Estimates, from a fitted model

# ML-estimated band gap [electron-volts]; ML-estimated hardness [HV]; ML-estimated Young's modulus [gigapascals]; ML-estimated thermal conductivity [W m⁻¹ K⁻¹]; ML-estimated temperature of fusion [K]
FeYSeO2 | 1.25 500 114 3.32 1600
Cs0.42K0.58MgCl3 | 7.95 90 30.1 0.99 820
Bi3InGe2Se8 | 0.73 110 49.3 0.57 910
La0.99Ce0.01I3 | 3.26 80 31.1 0.69 1100
Rb6Li6Ti3SiO14 | 4.83 390 68 1.29 1300
K7YBi2Te8 | 1.08 80 24.7 0.53 1100
Nd2Si2Se7 | 1.94 250 53 0.79 1300
MgZnCo4O8 | 2.05 1300 215 8.5 2000
Ga4HgAs4S | 1.12 440 92 2.75 1200
CrAl(BiO3)2 | 2.31 793 164 1.86 1600
SrLi2SiS4 | 4.34 300 61 2.25 1400
Na3Co(BO2)5 | 3.35 567 78 3.15 1100
In0.9Ga0.1Sb0.1P0.9 | 1.19 470 82 8.5 1200
Cu3W6O10I | 1.05 900 151 3.00 1800
Rb4In5I14 | 2.11 63 14.6 0.371 580
CsCuSeF | 1.56 120 26.2 0.86 800
Cd3As0.7P1.3 | 0.33 200 60 1.79 1100
RbAl2HgBi3Se9 | 1.33 140 38.5 0.359 1000
Ce2Tb2S9SbGa | 1.75 340 76 0.74 1500
Nd2S0.8Se0.2O2 | 3.86 562 143 4.39 2200
BaAgI3O3 | 2.24 160 31.8 0.68 930
cubic Nd2Ti0.08Sn1.92O7 (Fd-3m) | 4.41 1200 229 3.27 2200
K2In3Au0.6Cu0.4Se6 | 1.61 130 31.8 0.61 980
ReClO | 2.03 506 53 4.61 1000
Rb2Zn3Se4 | 3.04 120 40.1 1.09 1300
Co2IrMoO7 | 1.33 800 147 4.08 1400
PbNb2As2O11 | 3.10 500 107 1.99 1300
rhombohedral MnGe(YO3)2 (R-3) | 3.42 900 185 3.42 1800
orthorhombic Ba0.9Mg0.1Al2S4 (Cccm) | 4.95 270 54 1.74 1600
Rb0.1K0.9YbMo2O8 | 3.72 505 78 2.60 1500
Eu3Tl2Si2Se8 | 1.87 160 38.4 0.77 1200
Cd0.2Ga0.75Sb0.8Te0.25 | 0.73 340 68 4.32 960